# Neural-network predictions for materials that may not exist (not calculations)

ML-HSE06 + SOC run on junction between Ga0.5625Al0.4375As0.4375P0.5625 and Al0.0625In0.9375P on InP(001) (remark: this method failed a lab check) finished: valence band offset (Ga0.5625Al0.4375As0.4375P0.5625 relative to In0.9375Al0.0625P) = 0.30 eV
ML-HSE06 + SOC run on junction between AlSb0.4375As0.5625 and In0.3125Al0.6875As0.5Sb0.5 on GaAs(110) (remark: this method failed a lab check) finished: valence band offset (AlAs0.5625Sb0.4375 relative to In0.3125Al0.6875As0.5Sb0.5) = -0.35 eV